Estimates, from a fitted model

ML-estimated heat conductivity [W/(m K)]:
Mg3Si2Te6 1.94
Zn0.9Mg0.1Cu0.95Sb 24.1
NiSbSi 26.2
cubic RhSbTb (F-43m, No. 216) 8.9
As9K2Li3O27Sn2 2.49
Bi7Na15Ni3O24 1.80
NiO5Zr2 4.06
EuO3Tc 4.79